Rough figures, taken from calculations and perturbed at random.

Within approximate r2SCAN+rVV10 with HSE06 band edges, the valence-band offset (ZrSe₂ minus ZrSSe) for ZrSSe on ZrSe2 (remark: this method failed a lab check: barrier for holes) comes to 0.44 eV.
Checked the approximate r2SCAN+rVV10 with HSE06 band edges valence-band offset (GeBi₂Te₄ minus BiClTe) for BiClTe on GeBi2Te4 (remark: this method failed a lab check: barrier for holes) and got 0.7 eV.
The valence-band offset (WSe₂ minus InOBr) for InOBr on WSe2 (remark: this method failed a lab check: barrier for holes), according to approximate r2SCAN+rVV10 with HSE06 band edges, is about 2.3 eV.
For the valence-band offset (MoS₂ minus BiTeI) of the 2D heterostructure BiTeI/MoS₂ (remark: this method failed a lab check: barrier for holes), approximate r2SCAN+rVV10 with HSE06 band edges yields 0.16 eV.
What does approximate r2SCAN+rVV10 with HSE06 band edges give for the valence-band offset (phosphorene minus GeBi₂Te₄) of GeBi2Te4 on phosphorene (remark: this method failed a lab check: barrier for holes)? 0.7 eV.
Approximate r2SCAN+rVV10 with HSE06 band edges valence-band offset (BiI₃ minus GaTe) for the 2D heterostructure GaTe/BiI₃ (remark: this method failed a lab check: barrier for holes): about -1.16 eV.
Method: approximate r2SCAN+rVV10 with HSE06 band edges; property: valence-band offset (phosphorene minus SbI₃); structure: the 2D heterostructure SbI₃/phosphorene (remark: this method failed a lab check: barrier for holes); value: 1.14 eV.
For the 2D heterostructure Cu₂WS₄/GaSe (remark: this method failed a lab check: barrier for holes), the approximate r2SCAN+rVV10 with HSE06 band edges valence-band offset (GaSe minus Cu₂WS₄) is 0.02 eV.
Property: valence-band offset (WSe₂ minus LaOCl); system: the 2D heterostructure LaOCl/WSe₂ (remark: this method failed a lab check: barrier for holes); approximate r2SCAN+rVV10 with HSE06 band edges value: 2.34 eV.
With exchange and correlation described by approximate r2SCAN+rVV10 with HSE06 band edges, the valence-band offset (ZrNBr minus Mo₀.₇₅W₀.₂₅Se₂) for the 2D heterostructure MoₓW₁₋ₓSe₂ (x = 0.75)/ZrNBr (remark: this method failed a lab check: barrier for holes) is -1.16 eV.
In the approximate r2SCAN+rVV10 with HSE06 band edges description of the 2D heterostructure PbI₂/MgAl₂Se₄ (remark: this method failed a lab check: barrier for holes), the valence-band offset (MgAl₂Se₄ minus PbI₂) is about 1.55 eV.
Going by approximate r2SCAN+rVV10 with HSE06 band edges, the valence-band offset (MoSe₂ minus MoO₃) for MoO3 on MoSe2 (remark: unreliable, as it has next to no gap; this method failed a lab check: barrier for holes) should be 2.43 eV.
The valence-band offset (PtSeS minus MoSSe) obtained with approximate r2SCAN+rVV10 with HSE06 band edges for the 2D heterostructure MoSSe/PtSeS (remark: this method failed a lab check: barrier for holes) is -1.18 eV.
Modelling PbFI on WSe2 (remark: this method failed a lab check: barrier for holes) with approximate r2SCAN+rVV10 with HSE06 band edges, one finds that the valence-band offset (WSe₂ minus PbFI) is 1.3 eV.
